ML-RPBE gives a cubic PtSbTe(100) slab in P2<sub>1</sub>3 a work function φ of 4.47 eV.